Learned estimates of DFT results for known or invented materials.

ML-r²SCAN+rVV10 run on PrGaP5Pt5Se4 (I4/mmm) finished: absorption of a small sphere in water (700 to 1350 nm) = 6.2 μm²/μm³
ML-r2SCAN meta-GGA run on NiNb4As (P4/mcc, No. 124) finished: absorption of a small sphere in water (700 to 1350 nm) = 3.4 μm²/μm³
ML-r2SCAN meta-GGA run on ordered Hf3.6Zr2.4Si0.4Ge0.6 (P6_3/m, No. 176) finished: absorption of a small sphere in water (700 to 1350 nm) = 4.3 μm²/μm³
ML-r2SCAN meta-GGA run on ordered Al0.75Ga0.25ZnPd4Pt3 (I-4m2, No. 119) finished: absorption of a small sphere in water (700 to 1350 nm) = 3.9 μm²/μm³
ML-r2SCAN meta-GGA run on Co2Ga3Zn2MnSc (I4/mmm, No. 139) finished: absorption of a small sphere in water (700 to 1350 nm) = 4.9 μm²/μm³
ML-r2SCAN meta-GGA run on InAgLa6 (I4/mmm, No. 139) finished: absorption of a small sphere in water (700 to 1350 nm) = 3.7 μm²/μm³
ML-r2SCAN meta-GGA run on WZn7Sc2Mg2Ca2 (I4mm, No. 107) finished: absorption of a small sphere in water (700 to 1350 nm) = 5.4 μm²/μm³
ML-r2SCAN meta-GGA run on Sn4Pb2Ca3 (Cmmm, No. 65) finished: absorption of a small sphere in water (700 to 1350 nm) = 3.5 μm²/μm³
ML-r2SCAN meta-GGA run on CaY5Nb2Zn6Pd2 (Immm) finished: absorption of a small sphere in water (700 to 1350 nm) = 5.1 μm²/μm³
ML-r2SCAN meta-GGA run on ZrLaSi (P4/nmm, No. 129) finished: absorption of a small sphere in water (700 to 1350 nm) = 5.7 μm²/μm³
ML-r2SCAN meta-GGA run on Ca2Ag4Zn3Bi (P-4m2) finished: absorption of a small sphere in water (700 to 1350 nm) = 3.7 μm²/μm³
ML-r²SCAN+rVV10 run on Ag2NiTaSeS5 (C2/m, No. 12) finished: absorption of a small sphere in water (700 to 1350 nm) = 6.3 μm²/μm³
ML-r2SCAN meta-GGA run on AuNi3Ba2As4 (P-4m2, No. 115) finished: absorption of a small sphere in water (700 to 1350 nm) = 9 μm²/μm³
ML-r2SCAN meta-GGA run on UPt4Ge12 (Im-3) finished: absorption of a small sphere in water (700 to 1350 nm) = 5.7 μm²/μm³
ML-r2SCAN meta-GGA run on GaTaHfC (R3m, No. 160) finished: absorption of a small sphere in water (700 to 1350 nm) = 4.9 μm²/μm³
ML-r2SCAN meta-GGA run on ZnCoY (Imma, No. 74) finished: absorption of a small sphere in water (700 to 1350 nm) = 5.1 μm²/μm³